Estimates, from a fitted model

Columns: ML-estimated thermal conductivity κ [W m⁻¹ K⁻¹]; ML-estimated bulk modulus [GPa]; ML-estimated energy of formation [eV atom⁻¹]; ML-estimated shear modulus [GPa]
Cu0.68Ag0.3InTe1.9Pt0.1, 1.4, 42.0, -0.32, 18
Zr0.88Ti0.12CoSb, 12, 133, -0.77, 80
CeOBiSe2, 0.8, 71, -1.80, 29
LiY₀.₈₉Lu₀.₁₁F₄, 4.8, 82, -4.06, 35
O3 Ta2, 7.1, 181, -2.59, 90
YNaTe2, 2.0, 30.9, -1.52, 19
Ba₀.₉₄Sr₀.₀₆O, 1.5, 75, -2.86, 36
cubic Ag1 Cd1 Sb1 (F4̄3m), 18, 61, -0.05, 16
Co1 P1 Pt1, 12, 213, -0.52, 72
orthorhombic Cs1 I3 Sr1 (Pnma), 0.49, 12.8, -1.92, 6.2
tetragonal Br5 Cs1 Mn2 (I4/mcm), 0.69, 13.4, -1.45, 6.2
CsZn3Cl7, 0.73, 15.2, -1.65, 8
orthorhombic Al1 Fe11 Sb9 (Iba2), 2.7, 88, -0.09, 47
LiZnF3, 3.6, 79, -2.86, 39
Ho6OsBi2, 1.6, 68, -0.65, 32
LuBi₀.₂Si₁.₈, 16, 93, -0.56, 54
As2 Hf1, 4.7, 129, -0.85, 73
Li₀.₈Ag₀.₂BiSe₂, 0.65, 44.2, -0.61, 21
Al₀.₀₇Ga₀.₉₃N, 40, 200, -0.78, 110
MnNbCo, 9, 194, -0.20, 90
orthorhombic Ag1 Ge1 Li1 S3 (Cmc2₁), 0.59, 45.8, -0.65, 16
Cs2 La2 O11 Sm2 Ti2, 1.3, 93, -3.38, 51
Tm₀.₈₅Tb₀.₁₅Sb, 10, 65, -1.18, 40
LiY₀.₈Lu₀.₂F₄, 4.5, 83, -4.06, 35